These calculated values have been blurred a little, so none is exact

{"compound": "bulk hexagonal BN", "system": "N-site C with an adjacent N vacancy in the 0 charge state", "method": "approximate HSE06", "migration barrier (in all three dimensions) [eV]": 5.94}
{"compound": "BeO", "space_group": "P63mc", "system": "Cr migration by the interstitial mechanism, wurtzite, charge +3, unpaired electrons: 3", "method": "approximate HSE06", "energy barrier for diffusion (excluding formation) (within the (0 0 1) plane) [eV]": 2.46}
{"compound": "Al2O3", "space_group": "C2/m", "system": "Fe migration by the interstitial mechanism, θ-phase, charge +3, unpaired electrons: 5", "method": "approximate r2SCAN", "migration barrier (along [0 1 0]) [eV]": 0.28}
{"compound": "GeO2", "system": "+2 state of mobile interstitial Si, rutile", "method": "approximate HSE06", "remark": "At the lowest form or the saddle a carrier is only weakly bound, and spreads over much of the supercell", "migration barrier (along [0 0 1]) [eV]": 2.13}
{"compound": "Si2N2O", "space_group": "Cmc21", "system": "interstitially diffusing Mn [+2], orthorhombic, unpaired electrons: 5", "method": "approximate r2SCAN", "energy barrier for diffusion (excluding formation) (along [0 0 1]) [eV]": 0.47}
{"compound": "anatase TiO2", "system": "-3 state of the Ta_Ti–V_Ti complex", "method": "approximate r2SCAN", "remark": "The r2SCAN search in 96 sites also met a path whose top is at only about 2.3 eV", "hopping barrier for long-range diffusion (along [1 0 0]) [eV]": 3.09}
{"compound": "GaP", "space_group": "F-43m", "system": "As migration by the interstitial mechanism, zinc-blende, charge +1", "method": "approximate r2SCAN", "rate-limiting migration barrier (in all three dimensions) [eV]": 1.32}
{"compound": "β-Si3N4", "system": "Al_int, q = +3", "method": "approximate r2SCAN", "migration barrier (along [0 0 1]) [eV]": 0.15}
{"compound": "SrTiO3", "space_group": "I4/mcm", "system": "diffusing Al interstitials, q = +3, tetragonal", "method": "approximate HSE06", "migration barrier (in all three dimensions) [eV]": 0.5}
{"compound": "ZrO2", "space_group": "P21/c", "system": "Si_Zr–V_Zr complex in charge state -4, monoclinic", "method": "approximate r2SCAN", "migration enthalpy (within the (0 1 -1) plane) [eV]": 4.73}